Estimated by a model fitted to DFT

film of Sr (111) on WO<sub>2</sub> (111) (tugarinovite type) | ML-predicted r2SCAN+rVV10 (remark: this method has passed no lab check, and failed one on pairs that react) | work of separation: 1.8 J/m²
La (0001) (P6<sub>3</sub>/mmc) deposited on HfSe<sub>2</sub> (0001) (P-3m1) | ML-predicted r2SCAN+rVV10 (remark: this method failed a lab check: work of separation) | work of separation: 1.93 J/m²
Ir<sub>3</sub>Si (110) (I4/mcm) deposited on SrCaGe (001) (Pnma) | ML-predicted r2SCAN+rVV10 (remark: this method failed a lab check: work of separation) | work of separation: 3.1 J/m²
InTe (110) (Fm-3m) deposited on ScAlCO (01-12) (R-3m) | ML-predicted r2SCAN+rVV10 (remark: this method failed a lab check: work of separation) | work of separation: 0.69 J/m²
Ba<sub>2</sub>CaWO<sub>6</sub> (001) (I4/m) deposited on Mg<sub>2</sub>NF (001) (I4<sub>1</sub>/amd) | ML-predicted r2SCAN+rVV10 | work of separation: 2.21 J/m²
P4/mbm Nb3B2(100) on R-3m AgScO2(01-12) | ML-predicted r2SCAN+rVV10 (remark: this method failed a lab check: work of separation) | work of separation: 3.04 J/m²
TlSbTe<sub>2</sub> (0001) (R-3m) deposited on NdAlO<sub>3</sub> (10-14) (R-3c) | ML-predicted r2SCAN+rVV10 | work of separation: 0.27 J/m²
LaRu<sub>2</sub> (111) (Fd-3m) deposited on ScSi (010) (Cmcm) | ML-predicted r2SCAN+rVV10 | work of separation: 2.24 J/m²
PtIn<sub>2</sub> (110) (Fm-3m) deposited on ZnGeP<sub>2</sub> (110) (I-42d) | ML-predicted r2SCAN+rVV10 (remark: this method failed a lab check: work of separation) | work of separation: 1.38 J/m²
R-3m NiCl2(0001) on F-43m BAs(111)B | ML-predicted r2SCAN+rVV10 | work of separation: 0.27 J/m²
Fm-3m Th(111) on F-43m ZnSe(100) | ML-predicted r2SCAN+rVV10 (remark: this method failed a lab check: work of separation) | work of separation: 1.83 J/m²
NbAu<sub>2</sub> (11-20) (P6/mmm) deposited on Cd (0001) (P6<sub>3</sub>/mmc) | ML-predicted r2SCAN+rVV10 | work of separation: 2.27 J/m²